Predictions of a model fitted to DFT for real and hypothetical materials

formula & space group & system & method & remark & result \\
\hline
C4H7CdN3O6S & C2/m & oxygen monovacancy, growth conditions giving the lowest defect formation energy & ML-r2SCAN with HSE06 band edges & further charges may be stable & defect formation energy at mid-gap 1.4 eV \\
NaLiMg2P2 & F-43m & arsenic at an interstitial site & an ML model of the study of a defect (r2SCAN, against HSE06's band edges) & further charges may be stable & defect formation energy for a midgap Fermi level, minimized over the allowed atomic chemical potentials 2.9 eV \\
ordered Ge0.5Si0.5O2 & I41md & zirconium at an interstitial site & an ML model of the study of a defect (r2SCAN, against HSE06's band edges, with one trapped carrier's self-interaction removed) & further charges may be stable & defect formation energy for a midgap Fermi level, minimized over the allowed atomic chemical potentials 5.9 eV \\
Sr3Al2As4 & C2/c & palladium at an interstitial site, growth conditions giving the lowest defect formation energy & ML-r2SCAN+rVV10 with HSE06 band edges & further charges may be stable & defect formation energy at mid-gap 1.1 eV \\
ordered Cd0.5Zn0.5O & Pna21 & chlorine on the oxygen site, growth conditions giving the lowest defect formation energy & ML-r2SCAN with HSE06 band edges & further charges may be stable & defect formation energy at mid-gap -0.6 eV \\
Be2SnSiAs4 & I-4 & Al on Be's site & an ML model of the study of a defect (r2SCAN, against HSE06's band edges) & further charges may be stable & defect formation energy for a midgap Fermi level, minimized over the allowed atomic chemical potentials 0.4 eV \\
C11H12N4 & C2/c & H vacancy, in the growth that favours it most & ML-r2SCAN with HSE06 band edges & further charges may be stable & defect formation energy at mid-gap 1.7 eV \\
Li2(OH)Cl & Pnma & Cl vacancy, in the growth that favours it most & ML-r2SCAN with HSE06 band edges & further charges may be stable & defect formation energy at mid-gap 1.1 eV \\
BaMg2P2 & P-3m1 & hydrogen at an interstitial site, growth conditions giving the lowest defect formation energy & ML-r2SCAN+rVV10 with HSE06 band edges & further charges may be stable & defect formation energy at mid-gap 1.3 eV \\
terbium sesquitelluride & Fddd & tellurium self-interstitial, growth conditions giving the lowest defect formation energy & ML-r2SCAN+rVV10 with HSE06 band edges & further charges may be stable & defect formation energy at mid-gap 1.6 eV \\
copper zinc tin sulphide & I-42m & hydrogen at an interstitial site, growth conditions giving the lowest defect formation energy & ML-r2SCAN with HSE06 band edges & further charges may be stable & defect formation energy at mid-gap 1.5 eV \\
SrZn2O3 & Immm & interstitial Na & an ML model of the study of a defect (r2SCAN, against HSE06's band edges) & further charges may be stable & defect formation energy for a midgap Fermi level, minimized over the allowed atomic chemical potentials 2.2 eV \\